Learned estimates of DFT results for real and hypothetical materials

[ML-DFT-r2SCAN] La2RuAg (Pmc21): enthalpy of formation = -0.27 eV per atom
[ML-DFT-r2SCAN] Lu2MnO4 (Pbca): enthalpy of formation = -3.25 eV per atom
[ML-DFT-HSE06] Cu3AsTeO3 (Cm): enthalpy of formation = -0.61 eV per atom
[ML-r2SCAN+rVV10] Sb3S (Pmm2): enthalpy of formation = 0.00 eV per atom
[ML-DFT-r2SCAN] SrAu7Zn5 (Imm2): enthalpy of formation = -0.35 eV per atom
[ML-DFT-PBEsol] V2BiPd5C4Se2 (C2): enthalpy of formation = -0.26 eV per atom
[ML-DFT-r2SCAN] CaScAu2Pd2Sn2 (P4mm): enthalpy of formation = -0.68 eV per atom
[ML-r2SCAN+U] ErMoF6 (P312): enthalpy of formation = -3.62 eV per atom